Estimated by a model fitted to DFT

Formula; Symmetry; Case; Functional; Result
theta-Al2O3; -; one Ta atom in place of a host Al atom directly beside an empty O lattice site; surrogate HSE06; binding energy (positive if they attract) (between neutral defects) 1.26 eV
rutile SnO2; -; complex of a F interstitial and a Na_i interstitial; surrogate HSE06; Fermi-level-dependent binding energy at the conduction band's bottom 0.77 eV
litharge-type SnO; -; Ga-on-Sn substitution with C occupying one O site as its nearest neighbour; ML-predicted HSE06; binding energy, neutral complex from neutral partners 0.62 eV
bixbyite In2O3; -; interstitial Fe next to an extra, interstitial Li atom; surrogate HSE06; binding energy (positive if they attract) (Fe_i(+2) + Li_i(+1) → Fe_i–Li_i(+3)) -0.5 eV
alpha-quartz SiO2; P3221; P_Si-Be_i pair; ML-estimated HSE06; charge-conserving binding energy for P_Si(-1) + Be_i(0) → P_Si–Be_i(-1) 1.2 eV
CuAu-I ordered InGaAs2; P-4m2; Cl_i interstitial paired with a hydrogen interstitial, an ordered alloy; estimated HSE06; binding energy when E_F lies at the valence band's top 0.1 eV
zinc-blende InP; -; Re_In-N_i complex; estimated HSE06; binding energy (attraction positive) for Re_In(0) + N_i(-1) → Re_In–N_i(-1) 0.82 eV
hafnon, HfSiO4; -; complex of substitutional La on the Hf sublattice and Mn in place of one Si atom; surrogate HSE06; pair binding energy at total charge -3 -0.53 eV